Learned estimates of DFT results.

Calculations on a-SnO2-Ga2O3-ZnO (20.6 mol% ZnO and 14.3 mol% Ga2O3, balance SnO2) with ML-r²SCAN+rVV10 (remark: a learned potential made the glass) yield a dens. of 6.21 g/cm^3.
Calculations on amorphous Sb73Sr17Hf10 oxide with ML-r²SCAN+rVV10 (remark: a learned potential made the glass) yield a dens. of 5.84 g/cm^3.
With ML-r²SCAN+rVV10, we obtain for amorphous Hf58Mg37Al5 oxide (remark: a learned potential made the glass) a dens. of 7.46 g/cm^3.
With ML-r²SCAN+rVV10, we obtain for a-TiO2-Nb2O5-ZrO2 (23.5 mol% ZrO2 and 17.6 mol% Nb2O5, balance TiO2) (remark: a learned potential made the glass) a dens. of 4.49 g/cm^3.
Calculations on amorphous Ba46Sb15Se39 with ML-r²SCAN+rVV10 (remark: a learned potential made the glass) yield a dens. of 5.21 g/cm^3.
With ML-r²SCAN+rVV10, we obtain for amorphous Hf47Mg30Al23 oxide (remark: a learned potential made the glass) a dens. of 6.75 g/cm^3.
Calculations on Ni81Zr10Mo9 metallic glass with ML-r2SCAN meta-GGA (remark: a learned potential made the glass) yield a dens. of 8.96 g/cm^3.
With ML-r²SCAN+rVV10, we obtain for a-MgO-In2O3 (31.6 mol% In2O3, balance MgO) (remark: a learned potential made the glass) a dens. of 5.22 g/cm^3.
With ML-r2SCAN meta-GGA, we obtain for Mo47Nb29Co24 metallic glass (remark: a learned potential made the glass) a dens. of 9.29 g/cm^3.
Calculations on Co43Fe21Ta20Nb16 metallic glass with ML-r2SCAN meta-GGA (remark: a learned potential made the glass) yield a dens. of 10.87 g/cm^3.
Calculations on Fe63Zr28Al9 metallic glass with ML-r2SCAN meta-GGA (remark: a learned potential made the glass) yield a dens. of 6.91 g/cm^3.
Calculations on amorphous P38Si31B31 oxynitride with 42% N with ML-r²SCAN+rVV10 (remark: a learned potential made the glass) yield a dens. of 2.52 g/cm^3.
Calculations on a-ZrO2-TiO2-Ta2O5-Lu2O3 (35.8 mol% TiO2, 11 mol% Ta2O5 and 4.6 mol% Lu2O3, balance ZrO2) with ML-r²SCAN+rVV10 (remark: a learned potential made the glass) yield a dens. of 5.93 g/cm^3.
Calculations on Zr68Ni32 metallic glass with ML-r2SCAN meta-GGA (remark: a learned potential made the glass) yield a dens. of 7.10 g/cm^3.
Calculations on amorphous As27Ge8Se65 with ML-r²SCAN+rVV10 (remark: a learned potential made the glass) yield a dens. of 4.31 g/cm^3.
With ML-r²SCAN+rVV10, we obtain for a-GeO2-ZnO (31 mol% ZnO, balance GeO2) (remark: a learned potential made the glass) a dens. of 4.47 g/cm^3.